Machine-learning estimates, not calculations

Crystal  Theory  Interface separation energy [J/m^2]
orthorhombic GeSe(100)/β-Zr2N2S(0001) junction  ML-predicted r²SCAN+rVV10  0.5